Estimates from a network trained on simulations for materials that may not exist (not first-principles results).

compound, space group, case, functional, remark, result
CoIn11W12O48, Fm-3m, -, ML-r²SCAN+U, -, predicted E_gap 1.13 eV
YCr3N4, R-3m, "neutral nitrogen vacancy defect, under nitrogen-rich conditions", ML-r²SCAN, -, formation energy E_f 2.11 eV
ZrTi3O8, Pca2_1, -, ML-r²SCAN+rVV10, -, rigidity modulus 80 GPa
Ba3Al2Zn4Se3O7, P-1, -, ML-r²SCAN, -, mean κ_lat at 300 K with no phonon–isotope scattering (r2SCAN phonon BTE) 1.41 W m⁻¹ K⁻¹
body-centered cubic Nb, -, dilute solid solution of aluminum, ML-r²SCAN, -, solution energy E_sol (elemental solute reference) -0.75 eV
a-Al0.41Zn0.26Ti0.24Y0.09Ox, -, -, ML-r²SCAN+rVV10, a learned potential made the glass, formation energy per atom -2.97 eV per atom
Mn3InN, Pm-3m, "Mn–In exchange defect, charge: 0", ML-r²SCAN, -, swap energy ΔE_swap for two nearby atoms 2.47 eV
Y4Fe2O9, P2_1/c, -, ML-r²SCAN, -, rigidity modulus 58 GPa
LaTe3, Cmcm, "La–Te exchange defect, charge: 0", ML-r²SCAN+rVV10, -, swap energy ΔE_swap for two nearby atoms 2.14 eV
β-Ga2O3(001)/MgPd interface, -, -, ML-r²SCAN, -, interfacial energy γ -1.02 J/m²
CrMoN2, P6_3/mmc, -, ML-r²SCAN, -, compression modulus 283 GPa
"BaxCa1−xHfO3 (x = 0.5)/PbSnO3 heterostructure, coherently strained to (001)-oriented PrScO3", -, -, an ML model of a dielectric-dependent hybrid+SOC, this method failed a lab check, conduction band offset ΔEc (positive if lower in Ba0.5Ca0.5HfO3) -2.03 eV
Al3Sn3Ge2Sb3As4, I-4, -, ML-r²SCAN+rVV10, -, electron effective mass m* 0.183 m_0
crystalline CdN/a-ZrO2 stack, -, -, ML-r²SCAN, a learned potential made the glass; this method failed a lab check, effective metal work function 4.06 eV
crystalline Hf3MoC4 on amorphous Al2O3 with 7 O/nm² between them, -, -, ML-r²SCAN, a learned potential made the glass; this method failed a lab check, effective metal work function 4.27 eV
Dy, P6_3/mmc, (10-11) facet, ML-r²SCAN, -, electron work function 3.22 eV
"crystalline Ti3Ag/a-ZrO2 stack, interfacial oxygen 4.5 nm⁻²", -, -, ML-r²SCAN, a learned potential made the glass; this method failed a lab check, effective metal work function 3.59 eV
ZnSe(001)/LaIr5 interface, -, -, ML-r²SCAN, -, interfacial energy γ -0.64 J/m²
"MgxZn1−xO (x = 0.1875)/AlxGa1−xN (x = 0.3125) heterostructure, coherently strained to (10−10)-oriented GaN", -, -, ML-HSE06+SOC, this method failed a lab check, valence band offset ΔEv (positive if lower in Al0.3125Ga0.6875N) 0.11 eV
amorphous Zr51Hf49 oxynitride with 49% N, -, -, ML-r²SCAN, a learned potential made the glass, static relative permittivity 27.5
amorphous As37Ge13Ga4Te46, -, -, ML-r²SCAN+D3, a learned potential made the glass, predicted energy gap excluding band tails 1.06 eV
KTa0.75Nb0.25O3/La0.5Y0.5ScO3 on BaSn0.5Ti0.5O3(001), -, -, an ML model of a dielectric-dependent hybrid+SOC, this method failed a lab check, conduction band offset ΔEc (positive if lower in KTa0.75Nb0.25O3) 2.75 eV
Na2Ni3O5, P-1, -, ML-HSE06, -, predicted E_gap 1.77 eV
InAlSb2, R3m, "antimony self-interstitial, at the allowed chemical potentials that minimize its formation energy", ML-r²SCAN+rVV10 with HSE06 band edges, further charges may be stable, formation energy for EF in the middle of the band gap 2.83 eV